SiC2N4(100) on SrMoO4(001) by ML-r2SCAN+rVV10 with HSE06 band edges → barrier height for holes going from SiC2N4 to SrMoO4 1.39 eV
I-42d CuAlS2(110) on I-42m Ag2BaGeS4(110) by ML-r2SCAN+rVV10 with HSE06 band edges → barrier height for holes going from CuAlS2 to Ag2BaGeS4 -0.48 eV
R-3m RbTmS2(0001) on F-43m CdTe(100) by ML-r2SCAN+rVV10 with HSE06 band edges (remark: 4f levels left out) → barrier height for holes going from RbTmS2 to CdTe 1.08 eV
Si(100) on Cu3VS4(110) by ML-r2SCAN+rVV10 with HSE06 band edges → barrier height for holes going from Si to Cu3VS4 0.79 eV
AlAs(110) on LaVO4(001) by ML-r2SCAN+rVV10 with HSE06 band edges → barrier height for holes going from AlAs to LaVO4 3.74 eV
tetragonal PbTiO3(210) on SrO(100) by ML-r2SCAN+rVV10 with HSE06 band edges → barrier height for holes going from PbTiO3 to SrO 0.88 eV
SiS2(010) on InP(110) by ML-r2SCAN+rVV10 with HSE06 band edges → barrier height for holes going from SiS2 to InP -1.56 eV
R-3c InBO3(10-14) on P31c Ge3N4(10-10) by ML-r2SCAN+rVV10 with HSE06 band edges → barrier height for holes going from InBO3 to Ge3N4 -1.84 eV
TlSbTe2(0001) on SnO2(110) by ML-r2SCAN+rVV10 with HSE06 band edges → barrier height for holes going from TlSbTe2 to SnO2 3.38 eV
RbO(001) on BaF2(110) by ML-r2SCAN+rVV10 with HSE06 band edges → barrier height for holes going from RbO to BaF2 5.66 eV
Pm-3m RbAu(110) on P-4m2 AlGaAs2(100) [zincblende (110)] by ML-r2SCAN+rVV10 with HSE06 band edges → barrier height for holes going from RbAu to AlGaAs2 0.07 eV
PtP2(100) on NbRuSb(100), fit 2 by ML-r2SCAN+rVV10 with HSE06 band edges → barrier height for holes going from PtP2 to NbRuSb 0.04 eV
Sm2O2Se(01-11) on Cu2ZnSiTe4(001) by ML-r2SCAN+rVV10 with HSE06 band edges (remark: 4f levels left out) → barrier height for holes going from Sm2O2Se to Cu2ZnSiTe4 -1.12 eV
ScAlO3(100) on InAs(110) by ML-r2SCAN+rVV10 with HSE06 band edges → barrier height for holes going from ScAlO3 to InAs -3.20 eV
R-3m AgInO2(01-12) on P63/mmc MoSe2(0001) by ML-r2SCAN+rVV10 with HSE06 band edges → barrier height for holes going from AgInO2 to MoSe2 -0.58 eV
F-43m GaAs(110) on Fm-3m K2SnCl6(110), fit 2 by ML-r2SCAN+rVV10 with HSE06 band edges → barrier height for holes going from GaAs to K2SnCl6 3.18 eV
R-3m RbTbS2(10-14) on Pnna GeAsSe(001) by ML-r2SCAN+rVV10 with HSE06 band edges (remark: 4f levels left out) → barrier height for holes going from RbTbS2 to GeAsSe 0.63 eV
TbVO4(100) on CuInSe2(110) by ML-r2SCAN+rVV10 with HSE06 band edges (remark: 4f levels left out) → barrier height for holes going from TbVO4 to CuInSe2 -3.43 eV
GaSb(110) on Cs2O(10-14) by ML-r2SCAN+rVV10 with HSE06 band edges → barrier height for holes going from GaSb to Cs2O 0.61 eV
PtF4(100) on PtGeSe(010) by ML-r2SCAN+rVV10 with HSE06 band edges → barrier height for holes going from PtF4 to PtGeSe -1.54 eV
P3121 GeO2(10-11) on P42/nmc HfO2(001) by ML-r2SCAN+rVV10 with HSE06 band edges → barrier height for holes going from GeO2 to HfO2 -0.48 eV
GaF3(10-14) on Cu2GeS3(010) by ML-r2SCAN+rVV10 with HSE06 band edges → barrier height for holes going from GaF3 to Cu2GeS3 -5.71 eV
PbTi3O7(001) on TiCoSb(110) by ML-r2SCAN+rVV10 with HSE06 band edges → barrier height for holes going from PbTi3O7 to TiCoSb -2.00 eV
KErS2(10-14) on Bi2GeTe4(0001) by ML-r2SCAN+rVV10 with HSE06 band edges (remark: 4f levels left out) → barrier height for holes going from KErS2 to Bi2GeTe4 -0.39 eV